Output of a DFT surrogate for real and hypothetical materials (not calculations)

- Au3Mo in Pm-3n, (211) surface: ML-r2SCAN work function 4.9 eV
- interface between YIr$_2$ and BP (001): ML-r2SCAN with HSE06 band edges (remark: this method failed a lab check) Schottky barrier height for electrons 1.1 eV